Within ML-DFT (r2SCAN), the point defect V_Ni^0 in Zn7Ni3 (Amm2) is found to have a M_tot(with vacancy) − M_tot(pristine) of 0.00 μB. The point defect V_O^0 in phenakite-type LiZnPO4 was studied in ML-DFT (r2SCAN), where its M_tot(with vacancy) − M_tot(pristine) equals 0.00 μB. The point defect v_O^0 in GaVO3(OH)2 (P-1) was studied in ML-DFT (r2SCAN), where its M_tot(with vacancy) − M_tot(pristine) equals 0.08 μB. Within ML-r2SCAN+rVV10, the point defect V_Se^0 in Ba3Cd2As2Se2 (Pnnm) is found to have a M_tot(with vacancy) − M_tot(pristine) of 0.00 μB. Within ML-r2SCAN+rVV10, the point defect V_Co^0 in CoGa4 (R-3m) is found to have a M_tot(with vacancy) − M_tot(pristine) of 0.01 μB. Within ML-DFT (PBEsol), the point defect V_Ni^0 in Ni2PdP (Fm-3m) is found to have a M_tot(with vacancy) − M_tot(pristine) of 0.00 μB. The point defect V_O^0 in Cd2LuNbO6 (P2_1/c) was studied in ML-DFT (r2SCAN), where its M_tot(with vacancy) − M_tot(pristine) equals 0.00 μB. Within ML-DFT (r2SCAN), the point defect V_Se^0 in Li2BaSiSe4 (I-42m) is found to have a M_tot(with vacancy) − M_tot(pristine) of 0.00 μB. The point defect V_Sn^0 in Ba2In2Sn5 (P4/mmm) was studied in ML-DFT (r2SCAN), where its M_tot(with vacancy) − M_tot(pristine) equals 0.00 μB. The point defect v_O^0 in Sc6Al18V2O41 (P-1) was studied in ML-r2SCAN+rVV10, where its M_tot(with vacancy) − M_tot(pristine) equals 1.90 μB. The point defect V_Co^0 in CoZnPt2 (P4/mmm) was studied in ML-DFT (r2SCAN), where its M_tot(with vacancy) − M_tot(pristine) equals -1.96 μB. Within ML-r2SCAN+rVV10, the point defect V_Pd^0 in InPd3Se4 (Cmmm) is found to have a M_tot(with vacancy) − M_tot(pristine) of 0.00 μB.